tetragonal Pd4Cu11Al3Nb6Sr4 [P4/mmm] | ML-r2SCAN | predicted bandgap energy: 0.00 eV